{"compound": "NiSi2Tc (1 2 -1) surface", "space_group": "P2_1/m", "method": "ML-RPBE", "adsorption energy of OH by RPBE [eV]": -0.59}
{"compound": "AuSnY6 (0 0 1) surface", "space_group": "Pmm2", "method": "ML-DFT (r2SCAN)", "adsorption energy of O by r2SCAN [eV]": -3.75}
{"compound": "AlCo4SiV2 (10-17) surface", "space_group": "R-3m", "method": "ML-DFT (r2SCAN)", "adsorption energy of H2O by r2SCAN [eV]": -0.83}
{"compound": "Au15Ca2Zn2 (10-14) surface", "space_group": "R-3m", "method": "ML-DFT (r2SCAN)", "adsorption energy of HCOO by r2SCAN [eV]": -2.28}
{"compound": "LiPSSn (0 1 0) surface", "space_group": "Pca2_1", "method": "an ML model of the study of adsorption in HSE06 (starting from r²SCAN+rVV10's structures)", "adsorption energy of S by HSE06 [eV]": 0.74}
{"compound": "C3Co3V4Zr2 (1 1 -1) surface", "space_group": "C2/c", "method": "ML-RPBE", "adsorption energy of H by RPBE [eV]": -0.86}
{"compound": "Rh2Co5Si", "space_group": "P-3m1", "system": "(01-12) surface", "method": "an ML model of the study of adsorption in HSE06 (starting from r²SCAN's structures)", "adsorption energy of HCOO by HSE06 [eV]": -1.52}
{"compound": "Ga2MgP4Si (2 1 0) surface", "space_group": "Pmn2_1", "method": "an ML model of the study of adsorption in HSE06+D4 (starting from r²SCAN's structures)", "adsorption energy of H by HSE06+D4 [eV]": 0.01}
{"compound": "NdNiP2 (1110) surface", "space_group": "I-4m2", "method": "ML-DFT (r2SCAN)", "adsorption energy of H by r2SCAN [eV]": -0.50}
{"compound": "In6PbSr2W3 (1 1 -3) surface", "space_group": "P2/m", "method": "ML-DFT (r2SCAN)", "adsorption energy of S by r2SCAN [eV]": -2.10}
{"compound": "As4V5 (0 0 1) surface", "space_group": "I4/m", "method": "ML-DFT (r2SCAN)", "adsorption energy of H by r2SCAN [eV]": -0.32}
{"compound": "zinc germanium dinitride (ZnGeN2)", "space_group": "Pna2_1", "system": "(1 1 0) surface", "method": "ML-BEEF-vdW, on RPBE's structures", "adsorption energy of H by BEEF-vdW [eV]": -0.87}